Predictions of a model fitted to DFT for possibly hypothetical materials:

When B1 Ba1 Cu2 Se4 [I-42m, #121] is calculated with ML-DFT-r2SCAN, the compression modulus is 62 GPa. We ran ML-DFT-r2SCAN on Al2AuCo2 intermetallic [P-1, #2] and found that its compression modulus is 145 GPa. We ran ML-DFT-r2SCAN on palladium tin hydride (Pd8SnH4) [I4/mmm, #139] and found that its compression modulus is 167 GPa. We ran ML-DFT-r2SCAN on Pt2Cu intermetallic [Cmcm, #63] and found that its compression modulus is 237 GPa. We ran ML-DFT-r2SCAN on palladium tin sulfide (Pd6Sn2S) [P-62m, #189] and found that its compression modulus is 143 GPa. We ran ML-r2SCAN+rVV10 on lanthanum manganese aluminum selenide (La6MnAl3Se16) [Amm2, #38] and found that its compression modulus is 57 GPa. We ran ML-DFT-PBEsol on Ag2 Ge1 K4 Pt1 [Cmmm, #65] and found that its compression modulus is 19.6 GPa. When Al3 In1 Li20 Sr3 Zn2 [P4mm, #99] is calculated with ML-DFT-r2SCAN, the compression modulus is 21.1 GPa. We ran ML-DFT-r2SCAN on Eu2GaO3F [P4/nmm] and found that its compression modulus is 120 GPa. We ran ML-DFT-r2SCAN on Y2MnPt3Al4 intermetallic [P-4m2, #115] and found that its compression modulus is 124 GPa. We ran ML-r2SCAN+rVV10 on Os1 S1 Se1 [Pbca, #61] and found that its compression modulus is 189 GPa. When Ni2 O3 Se1 Si1 Zn1 [Cm, #8] is calculated with ML-r2SCAN+rVV10, the compression modulus is 98 GPa. When LaRh3 intermetallic [Pm-3m, #221] is calculated with ML-r2SCAN+rVV10, the compression modulus is 166 GPa. We ran ML-r2SCAN+rVV10 on Cu1 H12 N2 O8 Ti6 [Fdd2, #43] and found that its compression modulus is 79 GPa. When Ca5La10Zn3Ag3Bi3 [Cmcm] is calculated with ML-DFT-r2SCAN, the compression modulus is 39.8 GPa. We ran ML-r2SCAN+rVV10 on Sr6IrPt intermetallic [Amm2, #38] and found that its compression modulus is 22.8 GPa. When C1 O4 Po1 [I4_1/a, #88] is calculated with ML-DFT-r2SCAN, the compression modulus is 137 GPa. When Cu2 S4 Si1 Sr1 [I222, #23] is calculated with ML-DFT-r2SCAN, the compression modulus is 46.7 GPa. When Bi20 Ge3 S35 Sn2 [Cmc2_1, #36] is calculated with ML-r2SCAN+rVV10, the compression modulus is 35.9 GPa. We ran ML-DFT-r2SCAN on MgSi10Bi2O24 [Cm] and found that its compression modulus is 34.5 GPa. When Sr5La15Zn24Rh3Au [Cmmm] is calculated with ML-DFT-r2SCAN, the compression modulus is 49.8 GPa. We ran ML-DFT-r2SCAN on HfTc4C5 [Pm] and found that its compression modulus is 330 GPa. When Cu1 O7 P2 Ra1 [P-1, #2] is calculated with ML-r2SCAN+U, the compression modulus is 60 GPa. We ran ML-r2SCAN+rVV10 on gold gallium selenide (Au2GaSe3) [Cc, #9] and found that its compression modulus is 64 GPa.